{"compound": "a-Zn₁₆Sn₁₄.₅Si₆.₂In₂.₃O₆₀.₉", "method": "ML-r²SCAN+rVV10", "remark": "a learned potential made the glass", "formation energy [eV/atom]": -1.91}
{"compound": "CuZn(110) deposited on BaO(001)", "method": "ML-r²SCAN+rVV10 with HSE06 band edges", "electron barrier [eV]": 1.61}
{"compound": "Zn₄MgSr₃", "space_group": "P4/mmm, No. 123", "method": "ML-r²SCAN, quasi-harmonic to first order", "mean linear thermal expansion at 300 K by r2SCAN [10⁻⁶/K]": 21.9}
{"compound": "Al(NO₃)(SO₄)·7H₂O", "space_group": "P-1, No. 2", "method": "ML-r²SCAN+rVV10", "predicted band gap [eV]": 4.18}
{"compound": "Rb3V4AgF12", "space_group": "Pm", "method": "ML-r²SCAN+U and HSE06", "static permittivity": 7.2}
{"compound": "PdNi₆Co₅", "space_group": "P3m1, No. 156", "method": "ML-DFT (r2SCAN)", "energy of formation [eV/atom]": 0.02}
{"compound": "Mg3Y3Pd4", "space_group": "P4/mmm", "method": "ML-DFT (PBEsol)", "bulk modulus [GPa]": 78}
{"compound": "(001) Zr₂Ba₃S₇ surface", "space_group": "I4/mmm, No. 139", "method": "ML-r²SCAN+rVV10", "surface energy [J/m2]": 0.48}